Estimates for ideal, clean interfaces

compound, functional, work of separation [J/m²]
LaRh(010) [Cmcm] with a LaPt2(111) [Fd-3m] overlayer, estimated r2SCAN+rVV10, 2.1
TaSi2(10-11) [P6422] with a PrCd(111) [Pm-3m] overlayer, estimated r2SCAN+rVV10, 2.8
TbN(100) [Fm-3m] with a Cu2CdSnS4(001) [I-42m] overlayer, estimated r2SCAN+rVV10, 1
R-3m Sb(01-15) on Pbcn V2C(010), estimated r2SCAN+rVV10, 2.6